Learned estimates of DFT results for known or invented materials (not calculations):

formula & method & remark & result \\
\hline
P212121 BaSiO3(001) on Fm-3m TbN(100) & ML-r²SCAN+rVV10 with HSE06 band edges & 4f levels left out & hole barrier from BaSiO3 into TbN -3.67 eV \\
BaSnO3 (110) with a Ca2SnO4 (010) overlayer, coincidence cell 2 & ML-r²SCAN+rVV10 with HSE06 band edges & - & hole barrier from Ca2SnO4 into BaSnO3 0.22 eV \\
SrMg2N2 (0001) with a MgAs4 (101) overlayer, coincidence cell 2 & ML-r²SCAN+rVV10 with HSE06 band edges & - & hole barrier from MgAs4 into SrMg2N2 0.33 eV \\
cubic GeTe (110) with a ZrCl2 (0001) overlayer & ML-r²SCAN+rVV10 with HSE06 band edges & - & hole barrier from ZrCl2 into GeTe -0.06 eV \\
BeO (11-20) with a NaInS2 (10-14) overlayer & ML-r²SCAN+rVV10 with HSE06 band edges & - & hole barrier from NaInS2 into BeO 2.23 eV \\
HfS2 (0001) with a cubic ZnS (110) overlayer & ML-r²SCAN+rVV10 with HSE06 band edges & - & hole barrier from ZnS into HfS2 0.19 eV \\
RbNdS2 (0001) with a GaBO3 (10-11) overlayer & ML-r²SCAN+rVV10 with HSE06 band edges & 4f levels left out & hole barrier from GaBO3 into RbNdS2 -5.09 eV \\
BAs (110) with a BiOI (001) overlayer & ML-r²SCAN+rVV10 with HSE06 band edges & - & hole barrier from BiOI into BAs -1.60 eV \\
BaSi2O5 (100) with a ZnTe (110) overlayer & ML-r²SCAN+rVV10 with HSE06 band edges & - & hole barrier from ZnTe into BaSi2O5 1.53 eV \\
Li2O (111) with a MgBr2 (0001) overlayer & ML-r²SCAN+rVV10 with HSE06 band edges & - & hole barrier from MgBr2 into Li2O -2.98 eV \\
cubic CdS (110) with a ZnFe2O4 (110) overlayer, coincidence cell 2 & ML-r²SCAN+rVV10 with HSE06 band edges & - & hole barrier from ZnFe2O4 into CdS -0.42 eV \\
Cu3TaS4 (100) with a Li2S (111) overlayer & ML-r²SCAN+rVV10 with HSE06 band edges & - & hole barrier from Li2S into Cu3TaS4 0.06 eV \\
I4/mmm Ba2SnO4(001) on Pnma Sr2Si(100) & ML-r²SCAN+rVV10 with HSE06 band edges & - & hole barrier from Ba2SnO4 into Sr2Si -3.69 eV \\
CuGaS2 (101) with a Sb2Te3 (0001) overlayer & ML-r²SCAN+rVV10 with HSE06 band edges & - & hole barrier from Sb2Te3 into CuGaS2 0.55 eV \\
CaMg2As2 (0001) with a Bi12SiO20 (100) overlayer & ML-r²SCAN+rVV10 with HSE06 band edges & - & hole barrier from Bi12SiO20 into CaMg2As2 -2.34 eV \\
CdSnP2 (101) with a Ba3MgNb2O9 (10-12) overlayer & ML-r²SCAN+rVV10 with HSE06 band edges & - & hole barrier from Ba3MgNb2O9 into CdSnP2 -2.71 eV \\
SiC2N4 (110) with a WO3 (001) overlayer & ML-r²SCAN+rVV10 with HSE06 band edges & - & hole barrier from WO3 into SiC2N4 -0.77 eV \\
Fm-3m Li2O(111) on R-3c Ga2O3(01-12) & ML-r²SCAN+rVV10 with HSE06 band edges & - & hole barrier from Li2O into Ga2O3 0.57 eV \\
hexagonal CdS (10-10) with a ZnCN2 (110) overlayer & ML-r²SCAN+rVV10 with HSE06 band edges & - & hole barrier from ZnCN2 into CdS -0.53 eV \\
ZnSe (100) with a CaO2H2 (0001) overlayer & ML-r²SCAN+rVV10 with HSE06 band edges & - & hole barrier from CaO2H2 into ZnSe -2.74 eV \\
Ta2O5 (100) with a LiF (100) overlayer & ML-r²SCAN+rVV10 with HSE06 band edges & - & hole barrier from LiF into Ta2O5 -2.07 eV \\
Sr2TiO4 (001) with an ilmenite-type CaSnO3 (0001) overlayer & ML-r²SCAN+rVV10 with HSE06 band edges & - & hole barrier from CaSnO3 into Sr2TiO4 -1.50 eV \\
Ge (100) with a LaAsTe (101) overlayer & ML-r²SCAN+rVV10 with HSE06 band edges & - & hole barrier from LaAsTe into Ge -0.39 eV \\
ScNiBi (110) with an AlSb (110) overlayer & ML-r²SCAN+rVV10 with HSE06 band edges & - & hole barrier from AlSb into ScNiBi -0.96 eV \\